* a-Si0.55Zr0.37B0.08O1.96: ML-r²SCAN (remark: a learned potential made the glass) static relative permittivity 8.1
* amorphous Ga60Ge28Ti12 oxide: ML-r²SCAN+rVV10 (remark: a learned potential made the glass) Young's modulus 96 GPa
* PbS2(1 0 2) surface [No. 140]: ML-PBEsol E_surf 0.35 J m⁻²
* Pt6RhCo5 [No. 71]: ML-r²SCAN predicted band gap 0.00 eV
* LaRu3S2 [P6/mmm]: ML-r²SCAN, from the Fermi surface mean intraband plasma frequency 4.10 eV
* β-Al0.5In0.25Ga1.25O3/β-Al1.25Ga0.75O3 heterostructure, (−201) orientation, at the in-plane lattice constant of β-Lu2Se3: an ML model of a dielectric-dependent hybrid + SOC (remark: this method failed a lab check) conduction band offset ΔEc (positive if lower in β-Al0.5In0.25Ga1.25O3) 0.83 eV
* MgBe4SnO7 [C2/m]: ML-r²SCAN+rVV10 heat of formation -2.72 eV per atom
* HgCdZr2K4Se8 [No. 122], La_Hg defect, in the growth that favours it most: ML-r²SCAN+rVV10 with HSE06 band edges (remark: further charges may be stable) midgap formation energy 1.29 eV